Approximate values from a learned model for known or invented materials

ML-r²SCAN run on orthorhombic Y4ZnCBi (Cmcm, No. 63), (001) facet finished: γ_surf = 0.97 J/m^2
ML-r²SCAN+rVV10 run on bilayer La2I5 (remark: this method failed a lab check) finished: ideal work of separation = 0.222 J/m^2
ML-r²SCAN run on Ru3Zn gate electrode on amorphous Al2O3 (remark: a learned potential made the glass) finished: work of separation W_sep without relaxation = 1.28 J/m^2
ML-r²SCAN+rVV10 run on amorphous S0.61Ge0.22Te0.17 (remark: a learned potential made the glass) finished: elastic modulus (E) = 14.4 GPa
ML-r²SCAN run on monoclinic Cr3Ni7 (C2/m, No. 12) finished: free-carrier plasma frequency = 2.37 eV
ML-r²SCAN+rVV10 run on orthorhombic TcGa3O8 (P212121, No. 19) finished: E_form = -1.81 eV per atom
ML-r²SCAN run on hexagonal Y (P63/mmc, No. 194), isolated Ti impurity finished: solution enthalpy referenced to the pure solute element = 0.76 eV
ML-DFT-LDA run on orthorhombic NaY2SbP (Cmcm, No. 63), (112) facet finished: work function = 3.37 eV
ML-r²SCAN+rVV10 run on amorphous Ti0.37Se0.33Ge0.3 (remark: a learned potential made the glass) finished: elastic modulus (E) = 70 GPa
ML-r²SCAN run on LuSb3O9 (Pnma) finished: hole eff. mass = 4.0 m₀
ML-r²SCAN+rVV10 run on In2Cu3Sb3S11 (Aem2), at 300 K finished: isotopically pure lattice thermal conductivity = 1.00 W/(m·K)
ML-r²SCAN run on orthorhombic HoErO3 (Pnma, No. 62) finished: E_form = -3.87 eV per atom